crystal  symmetry  system  theory  remark  ionization potential (IP) [eV]
Rb2WS4 (rubidium tetrathiotungstate)  Pnma  (001)-oriented surface  ML-r²SCAN+rVV10  -  5.19
MgAlPS(010) surface  Pca21  -  ML-r2SCAN  -  5.57
CdZn2Se3(010) surface  Cc  -  ML-r2SCAN  -  5.98
Na4CdW2O6F6  R-3m  (0001) surface  ML-r²SCAN+rVV10  -  7.09
NaZnAs(101) surface  P4/nmm  -  ML-r2SCAN  -  3.12
NiZnO2  Pmc21  (010) surface  ML-r2SCAN  -  5.35
VSe2I2(001) surface  P-1  -  ML-r²SCAN+D4  -  5.65
Ga2O2(SeO3)  P21/c  (10-1)-oriented surface  ML-r2SCAN  -  7.24
Lu6In5RhO18(11-1) surface  Cm  -  ML-r2SCAN  -  4.84
(NO2)NbF6(110) surface  Cmmm  -  ML-r²SCAN+rVV10  -  10.04
SrSm2Te4(011) surface  Pnma  -  ML-r2SCAN  4f levels left out  5.31
Pr4PtO8(111) surface  C2/m  -  ML-r²SCAN+U+rVV10  4f levels left out  4.76
K4HfO4(101) surface  P-1  -  ML-r2SCAN  -  3.33
YSnSe3  P21/c  (100) surface  ML-r²SCAN+rVV10  -  5.39
Ba4(CO3)2·3H2O(041) surface  C2/c  -  ML-r2SCAN  -  4.77
ordered Ga0.25Al0.75N(010) surface  Pmn21  -  ML-r²SCAN+rVV10  -  5.95
K2Sn2O3(11-20) surface  R-3m  -  ML-r2SCAN  -  3.27
PbSnTe2  P4/m  (111) surface  ML-r²SCAN+rVV10  -  4.54
MgSc6Hf(AsO4)8  P-1  (011) surface  ML-r2SCAN  -  7.85
LiSrCaBe2AlN4(110) surface  P2/m  -  ML-r2SCAN  -  3.10
K3NaFe2O8(10-11) surface  P-3m1  -  ML-r²SCAN+U  -  4.67
CdGeSb2Se7  P-1  (001) surface  ML-r²SCAN+rVV10  -  5.68
LiZnSbO4  Pmc21  (100) surface  ML-r²SCAN+U  -  6.68
CsNdO4(001) surface  P4/nbm  -  ML-r²SCAN+rVV10  4f levels left out  2.14
CaMg5S6(111) surface  C2/m  -  ML-r²SCAN+rVV10  -  5.58
Rb5SiBiAs2(001) surface  Pnma  -  ML-r2SCAN  -  1.95
Ag2GeO3 (silver metagermanate)  Cmc21  (110)-oriented surface  ML-r2SCAN  -  6.19
CaRh2TeO6(02-21) surface  R3  -  ML-r2SCAN  -  4.53
NaMgN(111) surface  F-43m  -  ML-r2SCAN  -  2.33
SnPbCl4(100) surface  C2/m  -  ML-r²SCAN+rVV10  -  6.83
Mg12TlGa5Te17Se3(100) surface  P21/m  -  ML-r²SCAN+rVV10  -  5.52
Tl2CuAl2O7  P-421m  (101) surface  ML-r²SCAN+rVV10  -  6.18